These calculated values have been blurred a little, so none is exact

Task: estimate the approximate HSE06 result for the 1NN complex of a single Sb atom replacing Si with B substituting for Si in diamond cubic Si [Fd-3m].
Answer: neutral-state association energy 1.36 eV

Task: estimate the approximate HSE06 result for Y on the Al sublattice immediately neighbouring the F_O substitutional defect in corundum (Al2O3).
Answer: binding energy at E_F = the valence band's top 0.02 eV